Estimated by a model fitted to DFT

| Compound | Space group | System | Method | Binding energy of the complex for (As_O–H_i)^{0} from As_O^{-} + H_i^{+} (> 0 is attractive) [eV] |
|---|---|---|---|---|
| monoclinic HfO2 | P21/c | As on O's site next to interstitial H | ML-predicted HSE06 | 0.95 |